These calculated values have been blurred a little, so none is exact

approximate r2SCAN run on silicon carbide (SiC) (P6_3mc), vacancy-mediated bismuth diffusion on the silicon sublattice, 4H, q = -2, unpaired electrons: 1 finished: energy barrier for migration within the (0 0 1) plane = 3.81 eV
approximate HSE06 run on monoclinic HfO2 (P21/c), Si on Hf's site next to Zr on Hf's site (remark: some electrons of Si_Hf–Zr_Hf(-2) may be the host's own) finished: ε(-/2-) − Ev = 5.1 eV
approximate HSE06 run on monoclinic zirconium dioxide, aluminum–carbon complex (Al_Zr–C_O) finished: Ec − ε(3+/2+) = 1.75 eV
approximate HSE06 run on C (Fd-3m), As on C's site next to N on C's site finished: ε(+/0) − Ev = 2.55 eV
approximate HSE06 run on hafnium orthosilicate (HfSiO4) (I4_1/amd), aluminum–phosphorus complex (Al_Si–P_Si) finished: binding energy Eb for p-type limit, EF = Ev (energy cost of separating the pair) = -0.03 eV
approximate HSE06 run on wurtzite aluminum nitride (P6_3mc), scandium–vacancy complex (Sc_Al–V_Al) (remark: Sc_Al–v_Al can rearrange into a lower defect) finished: ε(2-/3-) − Ev = 2.99 eV
approximate HSE06 run on α-gallium(III) nitride, manganese–scandium complex (Mn_Ga–Sc_Ga) finished: Ec − ε(2+/+) = 2.02 eV
approximate HSE06 run on zinc-blende GaAs (F-43m), Ga on As's site next to interstitial H finished: binding energy Eb for Ga_As^0 + H_i^+ -> (Ga_As-H_i)^+ (energy cost of separating the pair) = 1.13 eV
approximate HSE06 run on rutile stannic oxide (P4_2/mnm), gallium–niobium complex (Ga_Sn–Nb_Sn) finished: binding energy Eb for p-type limit, EF = Ev (energy cost of separating the pair) = -0.25 eV
approximate HSE06 run on ordered Hf0.5Zr0.5O2 (Pc), scandium–vacancy complex (Sc_Hf–V_O), alloy in an ordered configuration finished: ε(+/0) − Ev = 4.11 eV
approximate HSE06 run on hexagonal boron nitride, magnesium–vacancy complex (Mg_B–V_B) (remark: Mg_B–v_B(-2) may not be converged; Mg_B–v_B(-3) may not be converged; Mg_B–v_B can rearrange into a lower defect) finished: ε(2-/3-) − Ev = 4.69 eV
approximate HSE06 run on InGaZnO4 (P2/m), W on In's site next to a vacancy of In, an ordered alloy finished: ε(+/0) − Ev = 1.21 eV
approximate HSE06 run on wurtzite zinc(II) oxide (P6_3mc), magnesium–vacancy complex (Mg_Zn–V_Zn) finished: binding energy Eb for Mg_Zn^0 + V_Zn^+ -> (Mg_Zn-V_Zn)^+ (energy cost of separating the pair) = -0.44 eV
approximate HSE06 run on α-quartz SiO2 (P3221), Al on Si's site next to Sn on Si's site finished: binding energy Eb for Al_Si^- + Sn_Si^0 -> (Al_Si-Sn_Si)^- (energy cost of separating the pair) = 0.16 eV
approximate HSE06 run on alpha-Al2O3 (R-3c), C on Al's site next to Zr on Al's site (remark: C_Al–Zr_Al(0) has rearranged away from the named sites) finished: ε(2+/0) − Ev = 3.78 eV
approximate HSE06 run on ZrSiO4 (I41/amd), F on O's site next to La on Zr's site (remark: F_O–La_Zr(-2) has rearranged away from the named sites; the host may rearrange around F_O–La_Zr(-2)) finished: ε(0/2-) − Ev = 5.02 eV
approximate HSE06 run on β-gallium(III) oxide, chlorine–zinc complex (Cl_O–Zn_Ga) finished: ε(+/0) − Ev = 0.09 eV
approximate HSE06 run on zinc-blende Si0.5Ge0.5, antimony–vacancy complex (Sb_Si–V_Si), alloy in an ordered configuration (remark: Sb_Si–v_Si(0) can rearrange into a lower defect; Sb_Si–v_Si can rearrange into a lower defect) finished: binding energy Eb for Sb_Si^+ + V_Si^- -> (Sb_Si-V_Si)^0 (energy cost of separating the pair) = 0.39 eV
approximate r2SCAN run on germania (GeO2) (P3_121), migration of the tin interstitial, α-quartz, q = +4 (remark: r2SCAN's barrier changed by -0.35 eV from the smaller supercell to the larger, so it may not be converged in the cell's size) finished: E_mig along [0 0 1] = 1.03 eV
approximate HSE06 run on c-indium(III) oxide, gallium–nitrogen complex (Ga_In–N_O) finished: binding energy Eb for Ga_In^0 + N_O^3+ -> (Ga_In-N_O)^3+ (energy cost of separating the pair) = 0.54 eV
approximate r2SCAN run on cadmium telluride (CdTe) (F-43m), migration of the chlorine interstitial, zinc-blende, q = -1 finished: 3D migration energy barrier Em = 1.22 eV
approximate HSE06 run on 2H-tungsten diselenide, selenium–tungsten divacancy (V_Se–V_W) (remark: a lower state of v_Se–v_W(-1) may be missing) finished: acceptor ionization energy (0/-) = 0.57 eV